crystal & symmetry & case & method & remark & result \\
\hline
LuFe$_2$C$_2$ (lutetium iron carbide) & Fddd, no. 70 & - & ML-r2SCAN & - & Drude plasma energy ħΩ_p 3.1 eV \\
Ba$_2$Mn$_3$W$_2$O$_{11}$ (barium manganese tungsten oxide) & Pm, no. 6 & - & ML-r2SCAN+U & - & bulk modulus K 105 GPa \\
Cu$_4$In$_2$Lu$_3$Te$_6$AsS$_{16}$ & Imm2, no. 44 & temperature: 300 & ML-r2SCAN & - & isotropic average of the lattice thermal conductivity tensor at 300 K without isotopic disorder (phonon Boltzmann equation, r2SCAN meta-GGA) 0.9 W/mK \\
Cr$_2$Er$_3$Te$_6$ (chromium erbium telluride) & I-4, no. 82 & - & ML-r2SCAN & - & electron-phonon resistivity at 300 K 142 μΩ cm \\
Lu$_3$SbO$_7$ & P-1, no. 2 & interchange of one Lu atom and one Sb atom, charge: 0 & ML-r2SCAN & - & formation energy of a pair of neighbouring anti-site defects 2.0 eV \\
Al0.125Ga0.875N/In0.1875Al0.5Ga0.3125N on In0.25Ga0.75N(0001) & - & - & ML-HSE06 + spin-orbit coupling & this method failed a lab check & CBM of In$_{0.1875}$Al$_{0.5}$Ga$_{0.3125}$N relative to Al$_{0.125}$Ga$_{0.875}$N 0.0 eV \\
SnNi/amorphous Al$_2$O$_3$ gate stack & - & - & ML-r2SCAN & a learned potential made the glass & work of adhesion W$_{ad}$ for rigid separation 0.3 J/m^2 \\
AuAs$_2$F$_{12}$ & P-1, no. 2 & - & ML-r2SCAN+rVV10 & - & estimated electronic band gap 1.4 eV \\
Sn$_3$Nb$_{12}$Ti$_4$Hf$_4$Sr$_3$O$_{52}$ & P-1, no. 2 & antisite niobium on the titanium sublattice & ML-HSE06 & further charges may be stable & donor level (+/0) above E$_v$ 2.4 eV \\
non-crystalline As$_{24}$Ge$_8$Se$_{56}$Te$_{12}$ & - & - & ML-r2SCAN+rVV10 & a learned potential made the glass & energy of formation 0.0 eV per atom \\
CaHf$_3$Si$_{12}$Pd & Cm, no. 8 & - & ML-r2SCAN & - & estimated electronic band gap 0.0 eV \\
ZrAgCuSe$_2$S(111) slab & Pnma, no. 62 & - & ML-r2SCAN+rVV10 & - & ionization potential (IP) 5.3 eV \\
lanthanum indium oxide & P6$_3$cm, no. 185 & - & ML-r2SCAN & - & ion-clamped dielectric constant (r²SCAN) 4.2 \\
Sr4RhTaO8 & Cmmm & interstitial H, in the growth that favours it most & ML-r2SCAN with HSE06 band edges & further charges may be stable & formation energy ΔE$_f$ with the Fermi level at the center of the bandgap 1.4 eV \\
rubidium thiocyanate & Pnma, no. 62 & - & ML-r2SCAN, without spin-orbit coupling, over all directions & - & conduction-band effective mass 1.1 m0 \\
Ti$_2$PtPd$_8$ intermetallic & C2/m, no. 12 & - & ML-r2SCAN & - & heat of formation -0.5 eV per atom \\
KTa$_{0.5}$Sb$_{0.5}$O$_3$/KTa$_{0.25}$Sb$_{0.75}$O$_3$ heterojunction on K$_{0.5}$Na$_{0.5}$TaO$_3$(001) & - & - & an ML model of a dielectric-dependent hybrid + spin-orbit coupling & this method failed a lab check & CBM of KTa$_{0.25}$Sb$_{0.75}$O$_3$ relative to KTa$_{0.5}$Sb$_{0.5}$O$_3$ -2.0 eV \\
ZrTl$_4$Pb$_3$O$_7$ (zirconium thallium lead oxide) & R-3m, no. 166 & - & ML-PBEsol & - & bulk modulus K 35 GPa \\
non-crystalline Y$_{0.57}$Hf$_{0.43}$O$_{1.447}$N$_{0.179}$ & - & - & ML-r2SCAN+rVV10 & a learned potential made the glass & density ρ 7.0 g/cm³ \\
amorphous Al65La21B14 oxynitride with 5% N & - & - & ML-r2SCAN with HSE06's shift & a learned potential made the glass; this method failed a lab check & estimated Tauc-plot optical bandgap 5.8 eV \\
CdCu$_2$GeTe$_2$S$_2$ & C2, no. 5 & - & ML-r2SCAN & - & isotropic average of the lattice thermal conductivity tensor at 300 K without isotopic disorder (phonon Boltzmann equation, r2SCAN meta-GGA) 4 W/mK \\
Tm6Fe2NiAs6 & Amm2 & - & ML-r2SCAN+rVV10 & - & bulk modulus K 100 GPa \\
cubic Li$_2$Se (110) with a cubic ScPt$_3$ (111) overlayer & - & - & ML-r2SCAN+rVV10 & this method failed a lab check & separation work 1.3 J/m^2 \\
ScTb$_3$H$_4$S$_2$ & I4/mmm, no. 139 & - & ML-r2SCAN & - & heat of formation -1.4 eV per atom \\
Rb$_5$Ti$_2$F$_{12}$ (rubidium titanium fluoride) & P1, no. 1 & - & ML-HSE06 & - & estimated electronic band gap 2.4 eV \\
Ca2P2S6 & R-3 & (10-14) surface, from the bulk band edges & ML-r2SCAN+rVV10 & - & ionization potential (IP) 6.3 eV \\
non-crystalline As$_{30}$S$_{37}$Se$_{33}$ & - & - & an ML model of a learned potential & - & density ρ 3.5 g/cm³ \\
Zr$_2$TcIn intermetallic & P4/mmm, no. 123 & - & ML-r2SCAN & - & bulk modulus K 131 GPa \\
a-SiO$_2$/a-HfO$_2$ (Ga oxide layer, 3.6×10¹⁴ cations cm⁻²) & - & - & ML-r2SCAN & a learned potential made the glass; this method failed a lab check; the HfO2 is largely crystalline & threshold-voltage change (ΔV$_{TH}$) 0.13 V \\
CrAsSeO$_3$ & C2/m, no. 12 & - & ML-r2SCAN+rVV10 & - & conduction-band effective mass 0.9 m0 \\
tetragonal Pb$_2$ZrTiO$_6$ (110) [perovskite (100)] with a rhombohedral Ba$_2$NF (0001) overlayer & - & - & ML-r2SCAN+rVV10 with HSE06 band edges & - & VBM of Ba$_2$NF relative to Pb$_2$ZrTiO$_6$ 2.2 eV \\
NaHg$_2$GaTe$_4$ (sodium mercury gallium telluride) & I-4, no. 82 & - & ML-HSE06 & - & estimated electronic band gap 1.0 eV \\